Task: estimate the ML-r²SCAN result for the dilute limit of Ag doping in Sn (No. 141).
Answer: enthalpy of solution from the pure element 0.42 eV

Q: What does ML-r²SCAN give for the dilute limit of Al doping in Pt (No. 225)?
A: The enthalpy of solution from the pure element is -2.96 eV.